{"formula": "Ge/Si0.875Ge0.125 on InP(001)", "xc": "ML-HSE06 + SOC", "remark": "this method failed a lab check", "hole barrier from the first layer into the second [eV]": 0.46}
{"formula": "GeS(100) on top of BaTiF6(11-20)", "xc": "ML-r2SCAN+rVV10 with HSE06 band edges", "valence offset (film less substrate) [eV]": 5.32}
{"formula": "amorphous S38Ge25Te37", "xc": "ML-r2SCAN+rVV10", "remark": "a learned potential made the glass", "density [g/cm³]": 4.13}
{"formula": "As4RaSbSn3", "sg": "#65", "xc": "ML-r2SCAN+rVV10", "plasma frequency [eV]": 3.71}
{"formula": "Zn3TeO6 (trizinc tellurate)", "sg": "#15", "case": "samarium dopant on a zinc site", "xc": "ML-HSE06", "remark": "further charges may be stable; 4f levels left out", "transition level above valence band (+1/0) [eV]": 3.22}
{"formula": "O6TiZr2", "sg": "#86", "xc": "ML-HSE06", "predicted band gap [eV]": 4.67}
{"formula": "amorphous SiAlCaOxNy (Si:Al:Ca = 61:30:9, O:N = 69:31)", "xc": "ML-r2SCAN+rVV10", "remark": "a learned potential made the glass", "Young's modulus [GPa]": 131}
{"formula": "α-Ga2O3(11-20) with a WIr overlayer", "xc": "ML-r2SCAN", "interface energy [J/m²]": 1.55}